Estimates, from a fitted model

For each compound: ML-estimated band-gap energy [electronvolts]; ML-estimated formation energy [eV/atom]; ML-estimated Debye temperature [K]; ML-estimated thermal conductivity [W/(m K)]
Lu0.53Ho0.47VO4 (I41/amd) = 3.67 -3.2 409 6.8
AgIn0.27Al0.73Te2 = 1.80 -0.39 176 0.73
CaC1.99N0.01 = 3.01 -0.15 334 7.3
AgBO2 (P21/c) = 2.89 -1.7 256 2.62
Bi1.97Cr0.03Te3 = 0.16 -0.16 158 1.41
SrZnS2 = 3.31 -1.7 315 1.79
Ba2Eu2ZnW2O12 (R-3) = 3.00 -2.9 336 2.10
PdO1.25S0.75 = 1.47 -0.72 254 10.9
Sn2SbS1.33Se0.67I3 = 1.56 -0.39 146 0.460
Cd6CuTeSe4S4 = 1.31 -0.54 200 0.93
Cu2SiO4 = 2.60 -1.8 479 5.4
Ca2TbTaO6 (Fm-3m) = 4.50 -3.5 463 2.34
Hg3Bi2(SeCl4)2 = 3.09 -0.80 134 0.377
NaYb0.8Y0.2S2 = 2.68 -2.0 286 2.15
Gd1.92Bi0.08Pt2O7 = 1.93 -2.1 378 5.4
K2Fe2Bi2O7 (P321) = 2.15 -1.6 258 1.98
In1.9Cu0.13Se2.87 = 1.39 -0.61 185 1.46
CrFe(BiTe3)2 = 0.04 -0.23 149 0.87
Cs2LiBr2Cl = 6.89 -2.1 159 0.476
Fe3Os0.24Te2.76O10 = 2.39 -1.4 347 2.54
Cs2HgGeTe4 = 1.11 -0.63 112 0.412
KRhO2 = 1.85 -1.3 444 7.6
NbO0.89P0.04N0.96 (P21/c) = 2.03 -1.9 619 8.4
Cu0.05Ag0.95I = 2.73 -0.32 105 0.257